Task: estimate the ML-r2SCAN meta-GGA result for BaGd2MgO5 (Pnma) (at a temperature of 300 K).
Answer: isochoric volumetric heat capacity 2.4 MJ/(m³ K)

Q: What does ML-r2SCAN+rVV10 give for Pb2BiAuSe2S3 (Pmmn) (at 300 K)?
A: The isochoric volumetric heat capacity is 1.6 MJ/(m³ K).

Q: What does ML-r2SCAN+rVV10 give for Y4Mn12P3CS12 (Cmcm) (at a temperature of 300 K)?
A: The isochoric volumetric heat capacity is 2.0 MJ/(m³ K).

Q: What does ML-r2SCAN meta-GGA give for SrGe(BO3)2 (R-3) (at 300 K)?
A: The isochoric volumetric heat capacity is 2.4 MJ/(m³ K).

Task: estimate the ML-r2SCAN+rVV10 result for Sr3CaTe4 (Cmmm) (at a temperature of 300 K).
Answer: isochoric volumetric heat capacity 1.1 MJ/(m³ K)

Task: estimate the ML-r2SCAN meta-GGA result for Sr2RuH6 (Fm-3m) (at 300 K).
Answer: isochoric volumetric heat capacity 1.7 MJ/(m³ K)

Q: What does ML-r2SCAN meta-GGA give for Sr2CePtO6 (Fm-3m) (at a temperature of 300 K)?
A: The isochoric volumetric heat capacity is 2.4 MJ/(m³ K).

Task: estimate the ML-r2SCAN meta-GGA result for Na2TaNbO6 (R3) (at a temperature of 300 K).
Answer: isochoric volumetric heat capacity 2.7 MJ/(m³ K)